Estimates, from a fitted model

# ML-estimated electrical resistivity [μΩ cm]; ML-estimated Debye θ [K]
ordered CaCo₂Si₂.₅Ge₀.₅ = 65 490
K₀.₉₅Ni₁.₇₈₅₆Pd₀.₀₇₄₄Se₂ = 285 200
Fe6Mg5 (C2/c) = 59 399
Ba₀.₇₅K₀.₂₅ = 51 101
CaCr2As2 (I4/mmm) = 52 273
TiSi₆ = 32.3 629
Bi₂Ru = 146 198
Ti₂.₈₆₂Nb₁.₉₀₈Te₄ = 257 232
YAg₂Pb = 29.1 178
Mg₃Sn₁₃Rh₄ = 78 259
TaSi₃ = 45.3 555
Ni₃MnN = 64 372
YNi₂B₂N = 41.1 508
GdRh3Os = 83 270
SnBi = 35.1 144
PrMgPd₂ = 36.9 209